Formula  Method  Remark  Average cation coordination
41.6ZnO-25.8TeO$_2$-12.4In$_2$O$_3$-20.2MgO glass (mol%)  ML-r2SCAN+rVV10  a learned potential made the glass  4.65
amorphous In49Y36P15 oxide  ML-r2SCAN+rVV10  a learned potential made the glass  5.68
amorphous Ti51Si38La11 oxide  ML-r2SCAN+rVV10  a learned potential made the glass  5.06
amorphous Si59Al25Ta16 oxide  ML-r2SCAN+rVV10  a learned potential made the glass  4.21
80.9HfO$_2$-9.3La$_2$O$_3$-9.8TiO$_2$ glass (mol%)  ML-r2SCAN+rVV10  a learned potential made the glass  6.46
34.2In$_2$O$_3$-55SnO$_2$-10.7GeO$_2$ glass (mol%)  ML-r2SCAN+rVV10  a learned potential made the glass  5.69
amorphous Zr89Zn9Sn2 oxide  ML-r2SCAN+rVV10  a learned potential made the glass  6.36
64.9SiO$_2$-28.4Al$_2$O$_3$-6.8Li$_2$O glass (mol%)  ML-r2SCAN+rVV10  a learned potential made the glass  4.10
amorphous Hf68Ga20Nb12 oxide  ML-r2SCAN+rVV10  a learned potential made the glass  6.03
70.9Al$_2$O$_3$-29.1BaO glass (mol%)  ML-r2SCAN+rVV10  a learned potential made the glass  4.91
amorphous Fe66Zr34 oxide  ML-r2SCAN+rVV10  a learned potential made the glass  5.56
95HfO$_2$-5BaO glass (mol%)  ML-r2SCAN+rVV10  a learned potential made the glass  6.51